At the ML-r²SCAN level, trigonal ZnBiAgH6 (P312, no. 149) shows an effective mass of holes of 0.49 m_0. According to ML-r2SCAN+rVV10, cubic PbUBr6 (I-43m, no. 217) has an effective mass of holes of 7.2 m_0. At the ML-r²SCAN level, Rb4Mg3CdF12 (R-3m) shows an effective mass of holes of 13.4 m_0. According to ML-r²SCAN, orthorhombic NbO(PO4) (Pca2_1, no. 29) has an effective mass of holes of 3.6 m_0. At the ML-r2SCAN+rVV10 level, monoclinic Ca3Ga3NbSi2O14 (P2_1, no. 4) shows an effective mass of holes of 7.3 m_0. According to ML-r2SCAN+rVV10, trigonal CsRb2Sb2Br9 (P-3m1, no. 164) has an effective mass of holes of 0.75 m_0. At the ML-r2SCAN+rVV10 level, rhombohedral Sr4SeS3 (R-3m, no. 166) shows an effective mass of holes of 0.91 m_0. At the ML-r2SCAN+U level, rhombohedral SrNi(CO3)2 (R-3m, no. 166) shows an effective mass of holes of 2.14 m_0. At the ML-r2SCAN+rVV10 level, C10H6La4Cl2CoN2 (P-4b2) shows an effective mass of holes of 4.5 m_0. At the ML-r²SCAN level, Rb2PtF6 (P-3m1) shows an effective mass of holes of 12.6 m_0. According to ML-r²SCAN, monoclinic Na3CeU2N6 (C2/m, no. 12) has an effective mass of holes of 23.4 m_0. According to ML-r²SCAN, rhombohedral NdYO3 (R-3c, no. 167) has an effective mass of holes of 1.37 m_0.